A fitted model's guesses for possibly hypothetical materials (not simulated directly):

| crystal | symmetry | method | estimated E$_g$ [eV] |
|---|---|---|---|
| ZnGa$_4$Sb$_4$Se | Imm2 | ML-HSE06+D3 | 0.93 |